Neural-network predictions (not first-principles results)

ML-r²SCAN run on melt-quenched amorphous Ni–Ge–N (61 at.% Ni, 16 at.% Ge and 23 at.% N) (remark: a learned potential made the glass) finished: energy of formation ΔE_f = 0.0 eV/atom
ML-r²SCAN with HSE06's shift run on melt-quenched amorphous phosphorus pentoxide (remark: a learned potential made the glass; this method failed a lab check) finished: predicted optical band gap E_g from the Tauc plot = 7.1 eV